Properties predicted by machine learning for possibly hypothetical materials.

Q: What does ML-r²SCAN give for the Ca–Ge antisite pair in triclinic CaGe2O5 (charge: 0)?
A: The formation energy of a pair of neighbouring anti-site defects is 4.6 eV.

Task: estimate the ML-r2SCAN+rVV10 result for the N–O antisite pair in monoclinic Ge2H6BaN8O4 in C2/c, #15 (charge: 0).
Answer: formation energy of a pair of neighbouring anti-site defects 2.5 eV

Q: What does ML-r²SCAN give for the Co–Cr antisite pair in rhombohedral NiCo4CrS8 in R3m, #160 (charge: 0)?
A: The formation energy of a pair of neighbouring anti-site defects is 0.0 eV.

Task: estimate the ML-r²SCAN result for the Ge–Ag antisite pair in hexagonal Ca2AgGe3 in P6/mmm, #191 (charge: 0).
Answer: formation energy of a pair of neighbouring anti-site defects 0.7 eV